Estimates, from a fitted model

For each compound: ML-estimated band gap [eV]; ML-estimated Debye temperature [K]; ML-estimated heat conductivity [W/m·K]; ML-estimated polycrystalline Young's modulus [gigapascals]
P21 KLaSiS4 3.8, 241, 1.15, 38
Zr0.96Hf0.04O3 4.5, 494, 4.99, 160
Ca₉.₉Sr₀.₁Ge₁₆B₆O₅₁ 5.5, 493, 2.38, 120
Si0.6Sn0.4 0.8, 358, 26.5, 100
RbSb₀.₂V₀.₈Cu₂S₄ 1.4, 240, 0.97, 40
Sr(HSe)₂ 3.6, 180, 2.80, 24
EuCdGeSe₂O₈ 3.1, 339, 1.96, 90
Ge₀.₀₄Sn₀.₉₆S (Pnma, orthorhombic) 1.1, 223, 1.21, 48
BaAlTl₂SbSe₆ 1.7, 153, 0.327, 32
Gd₃GaSb₂O₉ 3.6, 342, 1.43, 120
CeGeNO₂ 2.7, 412, 4.12, 150
KHg4In5Se12 1.5, 151, 0.66, 34
CoMo₃CuO₈ 1.1, 437, 3.24, 150
LiGe₁.₉₄C₀.₀₆N₃ 4.0, 631, 14.5, 210
CuCoSO 1.0, 344, 10.2, 110
LiNiP3O9 5.4, 535, 3.12, 100
La0.98Bi0.36Fe0.64O3 2.0, 376, 2.32, 160
CdSiSb₂ 1.0, 223, 4.68, 64
TiCoSb₀.₉P₀.₁ 1.0, 427, 17.2, 200
P212121 Cs2HgHf3S8 2.1, 187, 0.70, 47
Ba3Ir2O7 0.21, 300, 2.26, 120
CAs 1.6, 418, 70, 130
Ba0.92Sr0.08La2O4 4.9, 333, 1.49, 110
Ag₀.₉Cu₀.₁Br 2.5, 142, 0.414, 23